| Crystal | Symmetry | System | Method | Electron work function [eV] |
|---|---|---|---|---|
| Zr3Ta2C6 | Cmmm | (010) surface | ML-DFT (r2SCAN) | 3.89 |
| HfAg6F12 | R-3, rhombohedral | (0001) facet | ML-DFT (r2SCAN) | 6.47 |
| Os2Fe | Cmcm | (001) surface | ML-DFT (r2SCAN) | 5.09 |
| Hf4PdCd | P4/mmm | (103) surface | ML-DFT-PBEsol | 4.19 |
| Nb3C | P21/c, monoclinic | (10-1) facet | ML-DFT (r2SCAN) | 3.60 |
| Co3Ga4 | Immm | (110) surface | ML-DFT (r2SCAN) | 4.69 |
| vanadium disilicide (VSi2) | P6222, hexagonal | (20-21) facet | ML-DFT (r2SCAN) | 4.42 |
| Ga3AuHf2 | Cm, monoclinic | (010) facet | ML-DFT (r2SCAN) | 4.52 |
| Ti4O | Cmce, orthorhombic | (041) facet | ML-DFT-PBEsol | 3.88 |
| Nd3WCr2Sb12 | R-3 | (0001) surface | ML-DFT (r2SCAN) | 4.23 |
| PtRbTeO6 | P312, trigonal | (0001) facet | ML-DFT (r2SCAN) | 3.73 |
| PdAgNiCu5Zn | C2/m, monoclinic | (131) facet | ML-DFT-PBEsol | 4.81 |
| Zr2TaSn2 | P4/mbm | (111) surface | ML-r2SCAN+rVV10 | 4.28 |
| BiNi6Ge2 | R-3m, rhombohedral | (0001) facet | ML-r2SCAN+rVV10 | 4.10 |
| Hf2YNpN4 | R-3m, rhombohedral | (01-15) facet | ML-DFT (r2SCAN) | 2.60 |
| Fe3Ge4 | C2/m, monoclinic | (001) facet | ML-DFT (r2SCAN) | 4.53 |
| Au2Y3 | I4/mmm, tetragonal | (101) facet | ML-DFT (r2SCAN) | 3.06 |
| Cu3GaMg2 | R-3m, rhombohedral | (01-12) facet | ML-DFT (r2SCAN) | 3.98 |
| ZnIn3N | C2/m, monoclinic | (100) facet | ML-DFT (r2SCAN) | 4.01 |
| Pd5SSe | P4/mmm, tetragonal | (001) facet | ML-r2SCAN+rVV10 | 5.41 |
| Hf5Cu3La2 | Ibam, orthorhombic | (101) facet | ML-DFT (r2SCAN) | 3.45 |
| AlCrRu6Ti6 | R3m, rhombohedral | (01-11) facet | ML-DFT (r2SCAN) | 3.85 |
| Ag5Ca | P6/mmm, hexagonal | (0001) facet | ML-DFT (r2SCAN) | 3.85 |
| In4PbU3 | I4/mcm | (103) surface | ML-r2SCAN+rVV10 | 3.84 |
| ReHf3 | Pm-3n, cubic | (110) facet | ML-DFT (r2SCAN) | 3.39 |
| technetium mononitride (TcN) | P63/mmc, hexagonal | (10-10) facet | ML-DFT (r2SCAN) | 4.86 |
| K2Mn2US6 | C2/m | (100) surface | ML-r2SCAN+rVV10 | 3.57 |
| Fe4KO4 | I4/m, tetragonal | (231) facet | ML-DFT-PBEsol | 3.15 |
| SrCaTiBiO4 | Fd-3m | (111) surface | ML-DFT (r2SCAN) | 3.09 |
| Ga13Ti5Zr2 | P4/mmm, tetragonal | (103) facet | ML-DFT (r2SCAN) | 4.28 |
| Li3HfNb2N6 | Cmcm | (010) surface | ML-DFT (r2SCAN) | 4.65 |
| Os3TiZrSc | P63mc, hexagonal | (10-10) facet | ML-DFT (r2SCAN) | 3.73 |